Approximate values: calculated results with some random noise added.

Method: approximate HSE06; property: binding energy (positive if they attract) (between neutral defects); structure: the Si_Hf-V_O complex in hafnium zirconate (HfZrO₄) (Pc, #7, atomically ordered alloy); value: about 0.64 eV.
The approximate HSE06 value of the metastable transition level below conduction band (+1/0) for F on O's site next to P on Si's site in HfSiO4 (I41/amd) is 3.65 eV.
What does approximate r²SCAN give for the unrelaxed work of separation of InMo on amorphous SiO2 (remark: a learned potential made the glass)? about 0.57 J/m².
In this work, the shift of the electron barrier for In for Si in plane 1 (site 2, with 1 Ti, 2 Ge and 2 Si as neighbours) at a contact of amorphous Ti0.33(Si,Ge)0.67 on Si0.5Ge0.5, sample 2 at the approximate HSE06 (VASP, unrelaxed) level is about 0.30 eV.
Using approximate r²SCAN, we find that the lowest energy found relative to the nearest pair (charge +2, 2.99 Å apart) for the S_N-Si_B complex in cubic boron nitride is about -1.64 eV.
For CdₓMg₁₋ₓS (x = 0.6875)/Zn₀.₃₇₅Cd₀.₁₂₅Mg₀.₅S, strained to GaAs (001), we find the approximate HSE06 + spin-orbit coupling hole barrier from the first layer into the second to be about 0.14 eV.
Q: What is the approximate r²SCAN top of the highest hop in which the guest moves for vacancy-assisted diffusion of substitutional Ge on Si sites in elemental silicon (Si) (Fd3̄m, #227, diamond-cubic, net charge 0)? A: about 0.1 eV.
